Read every value below as a machine-learned estimate of what the stated method would give, not as a calculation or measurement. Some random noise has been added.

[ML-predicted r²SCAN+rVV10] The relaxed separation energy per unit area for Cu(111) on HfSiO4(101) with 0.38 ML of C between them (remark: this method failed a lab check: a work of adhesion's change between two substrates) is about 0.7 J/m2.
With exchange and correlation described by ML-predicted r²SCAN+rVV10, the relaxed separation energy per unit area for the Co(0001)/WO3(001) boundary decorated with C at 4.6 atoms per nm² (remark: this method failed a lab check: a work of adhesion's change between two substrates) is 1.02 J/m2.
In ML-predicted r²SCAN, the relaxed adhesion energy (work per area to split the interface, minimized over which surface keeps the impurity) associated with TiN(001) on Ti-ended TiB2(0001) with Cl at 1/4 monolayer coverage between them (remark: not checked against measurements) is about 0.1 J/m2.
The ML-predicted r²SCAN result for the impurity-modified work of separation of the K(110)/GaN(10-10) stack with P at a dose of 1.3e15 cm^-2 between the layers (remark: not checked against measurements) is about 1.0 J/m2.
Next is In(101) bonded to SrMoO3(110) with S at a dose of 8.1e14 cm^-2 in between (remark: this method has passed no lab check, and failed one on pairs that react), where ML-predicted r²SCAN+rVV10 puts the relaxed adhesion energy (work per area to split the interface, minimized over which surface keeps the impurity) at 1.3 J/m2.
